Machine-learning estimates, not calculations

{"formula": "monoclinic hafnium dioxide", "case": "As–Cr complex (As_O–Cr_i)", "xc": "ML-predicted HSE", "remark": "shallow levels aren't counted", "acceptor level (0/-1) above E_v [eV]": 4.01}
{"formula": "scandium(III) oxide", "sg": "Ia-3, No. 206", "case": "Cu hopping between interstitial positions, bixbyite, q=+1", "xc": "surrogate HSE", "migration barrier [eV]": 0.8}
{"formula": "2H-tungsten disulphide", "case": "C–Cd complex (C_S–Cd_W)", "xc": "ML-estimated HSE", "association energy (energy released on pairing) for (C_S–Cd_W)′′′ formed from C_S′ + Cd_W′′ [eV]": -0.45}
{"formula": "lanthanum(III) oxide", "sg": "P-3m1, No. 164", "case": "C hopping between interstitial positions, hexagonal, q=0", "xc": "estimated r²SCAN", "migration barrier [eV]": 1.54}
{"formula": "zinc-blende SiGe", "sg": "F-43m", "case": "B on Ge's site next to Be on Si's site, an ordered alloy", "xc": "estimated HSE", "association energy (energy released on pairing) for neutral defects [eV]": -1.07}
{"formula": "ordered Hf0.5Zr0.5O2", "sg": "Pc, No. 7", "case": "Y–Zr complex (Y_Hf–Zr_O), chemically ordered alloy", "xc": "ML-HSE", "remark": "shallow levels aren't counted", "double acceptor level (-1/-2) above E_v [eV]": 4.84}
{"formula": "magnesia", "sg": "Fm-3m, No. 225", "case": "Cu hopping between interstitial positions, rock-salt, q=0", "xc": "ML-HSE", "migration barrier [eV]": 0.32}
{"formula": "α-quartz silicon dioxide", "case": "Na–Sb complex (Na_Si–Sb_Si)", "xc": "estimated HSE", "remark": "shallow levels aren't counted", "double acceptor level (-1/-2) above E_v [eV]": 3.24}
{"formula": "beta-Si3N4", "sg": "P63/m", "case": "Hf on Si's site next to interstitial Li", "xc": "ML-predicted HSE", "remark": "shallow levels aren't counted", "double acceptor level (-1/-2) above E_v [eV]": 5.55}
{"formula": "titania", "sg": "I41/amd, No. 141", "case": "W hopping between interstitial positions, anatase, q=+3", "xc": "ML-estimated r²SCAN", "migration barrier [eV]": 1.82}
{"formula": "4H-SiC", "sg": "P63mc", "case": "C on Si's site next to interstitial Mn", "xc": "ML-predicted HSE", "association energy (energy released on pairing) for E_F at the CBM [eV]": 1.58}
{"formula": "c-silicon", "case": "Br–F complex (Br_Si–F_i)", "xc": "surrogate HSE", "association energy (energy released on pairing) for E_F at midgap [eV]": 1.63}
{"formula": "wurtzite beryllia", "case": "As–B complex (As_O–B_Be)", "xc": "ML-predicted HSE", "remark": "shallow levels aren't counted", "transition level (+4/+3) above E_v [eV]": 0.43}
{"formula": "aluminium oxide", "sg": "C2/m, No. 12", "case": "Si hopping between interstitial positions, θ-phase, q=+2", "xc": "ML-predicted HSE", "migration barrier [eV]": 0.95}
{"formula": "HfSiO4", "sg": "I41/amd", "case": "Be on Hf's site next to N on O's site", "xc": "ML-HSE", "remark": "shallow levels aren't counted", "triple acceptor level (-2/-3) below E_c [eV]": 3.26}
{"formula": "GaAs", "sg": "F-43m", "case": "C migration by the vacancy mechanism, zinc-blende, on As's site, paired with a vacancy of As, charge 0", "xc": "estimated r²SCAN", "migration barrier [eV]": 2.55}
{"formula": "boron nitride", "sg": "F-43m, No. 216", "case": "As–W complex (As_N–W_B)", "xc": "ML-estimated HSE", "remark": "shallow levels aren't counted", "acceptor level (0/-1) above E_v [eV]": 4.87}
{"formula": "β-gallia", "sg": "C2/m, No. 12", "case": "As–C complex (As_Ga–C_Ga)", "xc": "surrogate HSE", "association energy (energy released on pairing) for neutral defects [eV]": 0.97}
{"formula": "zinc-blende ZnS", "sg": "F-43m, No. 216", "case": "Ga–Mn complex (Ga_Zn–Mn_Zn)", "xc": "ML-estimated HSE", "remark": "shallow levels aren't counted", "double donor level (+2/+1) above E_v [eV]": 0.22}
{"formula": "TaC", "sg": "Fm-3m", "case": "Al migration by the vacancy mechanism, rock-salt, on C's site, paired with a vacancy of C", "xc": "ML-r²SCAN", "migration barrier [eV]": 4.19}
{"formula": "wurtzite zinc(II) oxide", "sg": "P63mc, No. 186", "case": "In–O complex (In_Zn–O_Zn)", "xc": "ML-HSE", "association energy (energy released on pairing) for neutral defects [eV]": 1.28}
{"formula": "diamond (carbon)", "case": "Zn–Na complex (Zn_C–Na_i)", "xc": "ML-HSE", "association energy (energy released on pairing) for neutral defects [eV]": 5.97}
{"formula": "disilicon dinitride oxide", "sg": "Cmc21, No. 36", "case": "Pt hopping between interstitial positions, orthorhombic, q=+1", "xc": "ML-HSE", "migration barrier [eV]": 0.63}
{"formula": "aluminum arsenide", "sg": "F-43m, No. 216", "case": "Ar hopping between interstitial positions, zinc-blende, q=0", "xc": "estimated r²SCAN", "migration barrier [eV]": 1.13}